# Approximate values from a learned model for possibly hypothetical materials (not calculations)

- GaSb/In0.0625Al0.9375As on GaAs(001): ML-HSE06 with spin–orbit coupling (remark: this method failed a lab check) CBO (In0.0625Al0.9375As − GaSb) -0.05 eV
- sodium chromate(VI) (Pnma, no. 62): ML-r²SCAN (remark: without LO-TO splitting) highest optical phonon frequency at Γ 984 cm^-1